Machine-learning estimates, not calculations

We ran ML-HSE06 on a defect pair of the N interstitial and a Se atom occupying an O lattice site in ferroelectric orthorhombic hafnium oxide and found that its pairing energy ((Se_O–N_i)^- from Se_O^0 + N_i^-, isolated defects minus complex) is 0.2 eV.

When Sn on C's site next to a vacancy of C in 4H-SiC [P63mc] is calculated with ML-HSE06, the pairing energy (neutral defects, isolated defects minus complex) is 2.41 eV.

We ran surrogate HSE06 on a defect pair of the Mn interstitial and a Ge atom occupying an Al lattice site in corundum (alumina) and found that its pairing energy ((Ge_Al–Mn_i)^2+ from Ge_Al^+ + Mn_i^+, isolated defects minus complex) is -0.18 eV.

When interstitial Be next to interstitial Cu in zinc-blende GaAs [F-43m] is calculated with estimated HSE06, the pairing energy ((Be_i–Cu_i)^+ from Be_i^0 + Cu_i^+, isolated defects minus complex) is 0.79 eV.

When a defect pair of a Ga atom occupying a B lattice site and a C atom occupying a B lattice site in h-boron nitride [No. 194] is calculated with ML-estimated HSE06, the pairing energy (p-type limit, E_F = E_v, isolated defects minus complex) is 0.42 eV.

When a defect pair of a missing Zr atom and an Y atom occupying a Zr lattice site in monoclinic zirconia is calculated with ML-predicted HSE06, the pairing energy (neutral defects, isolated defects minus complex) is 0.03 eV.

When Ga on N's site next to Ti on Al's site in wurtzite AlN [P63mc] is calculated with surrogate HSE06, the pairing energy ((Ga_N–Ti_Al)^5+ from Ga_N^4+ + Ti_Al^+, isolated defects minus complex) is -1.38 eV.

When a defect pair of the vanadium interstitial and the H interstitial in germanium-I is calculated with ML-estimated HSE06, the pairing energy (n-type limit, E_F = E_c, isolated defects minus complex) is 1.48 eV.

When a defect pair of a W atom occupying a Zn lattice site and a B atom occupying a Zn lattice site in monoclinic IGZO [No. 10] (atomically ordered alloy) is calculated with ML-estimated HSE06, the pairing energy ((B_Zn–W_Zn)^4+ from B_Zn^+ + W_Zn^3+, isolated defects minus complex) is -0.42 eV.

We ran estimated HSE06 on a defect pair of a Be atom occupying a Zn lattice site and an Al atom occupying a Zn lattice site in wurtzite zinc oxide and found that its pairing energy ((Al_Zn–Be_Zn)^+ from Al_Zn^+ + Be_Zn^0, isolated defects minus complex) is -0.02 eV.

We ran estimated HSE06 on a defect pair of the Li interstitial and a C atom occupying a Ga lattice site in hexagonal gallium nitride and found that its pairing energy ((C_Ga–Li_i)^0 from C_Ga^+ + Li_i^+ + 2 e⁻, isolated defects minus complex) is 0.95 eV.

When a defect pair of the Ga self-interstitial and a Ni atom occupying a Ga lattice site in monoclinic gallium oxide is calculated with ML-estimated HSE06, the pairing energy ((Ni_Ga–Ga_i)^0 from Ni_Ga^- + Ga_i^+, isolated defects minus complex) is 1.04 eV.

We ran ML-HSE06 on a defect pair of the Na interstitial and a Si atom occupying an O lattice site in cubic yttrium oxide and found that its pairing energy (E_F = E_v + E_g/2, isolated defects minus complex) is 0.27 eV.

We ran ML-predicted HSE06 on a defect pair of a Zr atom occupying a Sn lattice site and a Mg atom occupying a Sn lattice site in tetragonal rutile tin dioxide and found that its pairing energy ((Mg_Sn–Zr_Sn)^2- from Mg_Sn^2- + Zr_Sn^0, isolated defects minus complex) is 0.26 eV.

We ran ML-estimated HSE06 on interstitial Li next to interstitial O in alpha-quartz SiO2 [P3221] and found that its pairing energy ((Li_i–O_i)^+ from Li_i^+ + O_i^0, isolated defects minus complex) is 0.24 eV.

We ran surrogate HSE06 on a defect pair of the Cr interstitial and a S substitutional in silicon-I and found that its pairing energy (p-type limit, E_F = E_v, isolated defects minus complex) is -0.11 eV.

When a defect pair of a Na atom occupying a Ge lattice site and a Cl atom occupying an O lattice site in rutile germanium dioxide is calculated with estimated HSE06, the pairing energy ((Cl_O–Na_Ge)^- from Cl_O^+ + Na_Ge^2-, isolated defects minus complex) is 1.67 eV.

We ran ML-estimated HSE06 on Zn on Si's site next to interstitial O in β-Si3N4 [P63/m] and found that its pairing energy ((Zn_Si–O_i)^4- from Zn_Si^2- + O_i^2-, isolated defects minus complex) is -1.38 eV.

When a defect pair of a Nb atom occupying a Mo lattice site and a Cu atom occupying a Mo lattice site in 2H-molybdenum disulfide [No. 194] is calculated with ML-estimated HSE06, the pairing energy ((Cu_Mo–Nb_Mo)^0 from Cu_Mo^0 + Nb_Mo^- + h⁺, isolated defects minus complex) is 0.28 eV.

We ran estimated HSE06 on a defect pair of the K interstitial and a Zn atom occupying a Ti lattice site in rutile titanium dioxide [No. 136] and found that its pairing energy ((Zn_Ti–K_i)^- from Zn_Ti^2- + K_i^+, isolated defects minus complex) is 0.35 eV.

When a defect pair of a Ti atom occupying a La lattice site and a Se atom occupying an O lattice site in A-type lanthanum oxide is calculated with ML-predicted HSE06, the pairing energy ((Se_O–Ti_La)^7+ from Se_O^6+ + Ti_La^+, isolated defects minus complex) is 0.69 eV.

We ran surrogate HSE06 on a defect pair of an In atom occupying a Zr lattice site and a Fe atom occupying a Zr lattice site in monoclinic ordered Hf0.5Zr0.5O2 [No. 7] (atomically ordered alloy) and found that its pairing energy ((Fe_Zr–In_Zr)^- from Fe_Zr^0 + In_Zr^-, isolated defects minus complex) is 0.13 eV.

When a defect pair of the vanadium interstitial and the H interstitial in α-beryllium oxide is calculated with surrogate HSE06, the pairing energy ((H_i–vanadium_i)^4- from H_i^- + vanadium_i^3-, isolated defects minus complex) is -0.56 eV.

When a defect pair of a missing O atom and an Ag atom occupying a Ce lattice site in cubic ceria is calculated with surrogate HSE06, the pairing energy ((Ag_Ce–V_O)^+ from Ag_Ce^- + V_O^2+, isolated defects minus complex) is 1.17 eV.